Machine-learning estimates, not calculations

compound; symmetry; system; theory; binding energy (positive if they attract) (Fermi level at the host's own trapped hole's level) [eV]
ordered Hf0.5Zr0.5O2; Pc, monoclinic; complex formed by substitutional C on the O site and substitutional B on the Zr site, ordered alloy; ML-HSE; 2.78